crystal; symmetry; method; T_Debye [K]
LuTi₄Al₈; I4/mmm; ML-r²SCAN; 550